These calculated values have been blurred a little, so none is exact.

The entry for Te_As at the AlAs/GaAs(001) interface (sheet concentration of 1.56×10¹⁴ atoms/cm²) records the approximate hybrid DFT (HSE06) E_seg (relative to bulk AlAs) as about 0.0 eV.
Approximate DFT (r2SCAN) interface segregation energy E_seg with respect to bulk Ge for F in an interfacial interstitial site of the GaAs/Ge(001) heterostructure (sheet concentration of 0.78×10¹⁴ atoms/cm²): about -0.63 eV.
Density functional theory with approximate hybrid DFT (HSE06) puts the E_seg (relative to bulk AlN) for an interstitial hydrogen atom at the interface of AlN grown on (0001)-oriented GaN (sheet concentration of 2.85×10¹⁴ atoms/cm²) at 0.08 eV.
Turning to C_As at the AlAs/GaAs(001) interface (sheet concentration of 1.56×10¹⁴ atoms/cm²), the approximate hybrid DFT (HSE06) E_seg (relative to bulk AlAs) amounts to -0.18 eV.
[approximate DFT (r2SCAN)] The interface segregation energy E_seg with respect to bulk Ge for B substituting for Ge at the interface between GaAs and the Ge(001) substrate (sheet concentration of 0.78×10¹⁴ atoms/cm²) is about -0.04 eV.
We report the approximate hybrid DFT (HSE06) E_seg (relative to bulk In0.25Ga0.75N) for Bi_N at the In0.25Ga0.75N/GaN(0001) interface (sheet concentration of 2.85×10¹⁴ atoms/cm²) as -0.04 eV.
When substitutional Ge on the Ga or In site at the In0.5Ga0.5P/GaAs(001) heterointerface (sheet concentration of 0.78×10¹⁴ atoms/cm²) is treated with approximate DFT (r2SCAN), the E_seg (relative to bulk In0.5Ga0.5P) is about -0.12 eV.
Within approximate hybrid DFT (HSE06), the E_seg (relative to bulk In0.5Al0.5P) for an interfacial Ge impurity occupying the Al, Ga or In site in the In0.5Al0.5P-on-In0.5Ga0.5P(001) heterostructure (sheet concentration of 1.55×10¹⁴ atoms/cm²) comes to 0.01 eV.
The entry for the Si0.5Ge0.5/Si(001) heterostructure with an interfacial Ge or Si atom replaced by Sn (sheet concentration of 0.84×10¹⁴ atoms/cm²) (remark: the alloy is an ordered stand-in) records the approximate DFT (r2SCAN) interface segregation energy E_seg with respect to bulk Si as about 0.02 eV.
System: Cu as an interstitial at the interface of GaAs on Ge(001) (0.78×10¹⁴ per cm²) (remark: another sort of site lies lower); functional: approximate DFT (r2SCAN); E_seg (relative to bulk GaAs): about -0.4 eV.
Note on Fe in place of Al or Ga at the interface of Al0.25Ga0.75N on GaN(0001) (2.85×10¹⁴ per cm²): E_seg (relative to bulk GaN) with approximate hybrid DFT (HSE06) is about 0.00 eV.
[approximate hybrid DFT (HSE06)] The E_seg (relative to bulk Si0.25Ge0.75) for S in place of Ge or Si at the interface of Ge on Si0.25Ge0.75(001) (1.59×10¹⁴ per cm²) (remark: the alloy is an ordered stand-in) is 0.0 eV.
Turning to the Si0.5Ge0.5/Si(111) heterostructure with an interfacial Ge or Si atom replaced by C (sheet concentration of 1.95×10¹⁴ atoms/cm²) (remark: the alloy is an ordered stand-in), the approximate hybrid DFT (HSE06) interface segregation energy E_seg with respect to bulk Si amounts to -0.12 eV.
Our approximate hybrid DFT (HSE06) estimate of the E_seg (relative to bulk Si0.5Ge0.5) for O as an interstitial at the interface of Si0.5Ge0.5 on Si(111) (1.95×10¹⁴ per cm²) (remark: the alloy is an ordered stand-in) is 0.05 eV.
When the Si0.5Ge0.5/Si(110) heterostructure with an interfacial Ge or Si atom replaced by As (sheet concentration of 0.6×10¹⁴ atoms/cm²) (remark: the alloy is an ordered stand-in) is treated with approximate DFT (r2SCAN), the E_seg (relative to bulk Si0.5Ge0.5) is 0.10 eV.
